These calculated values have been blurred a little, so none is exact.

For a complex of boron-site silicon and boron-site aluminum in h-BN (P63/mmc), the approximate PBE0 pair binding energy ((Al_B–Si_B)• from Al_B× + Si_B•, positive if bound) is about -0.09 eV.
With exchange and correlation described by approximate r²SCAN+rVV10 with HSE06 band edges, the VBO (HfO2 relative to SrV2O6) for t-HfO2(101) on top of SrV2O6(100) is about 2.66 eV.
Note that the approximate r2SCAN migration barrier in all three dimensions for interstitial magnesium diffusion in ZrO2 (P21/c, monoclinic, +2 charge state) is about 2.89 eV.
Approximate r2SCAN work per unit area to separate the interface without relaxation for Pb3Ca deposited on HfSiO4 (remark: a learned potential made the glass): 1.27 J/m².
System: a complex of zirconium-site yttrium and zirconium-site magnesium in monoclinic ZrO2 (remark: the host may rearrange around Mg_Zr–Y_Zr(+1)); functional: approximate HSE06; Ec − ε(+/0): about 4.6 eV.
Note on O on As's site next to a vacancy of As in zinc-blende AlAs (F-43m) (remark: the host may rearrange around O_As–v_As(0); O_As–v_As can rearrange into a lower defect): pair binding energy (neutral pair from neutral constituents, positive if bound) with approximate HSE06 is about 1.86 eV.
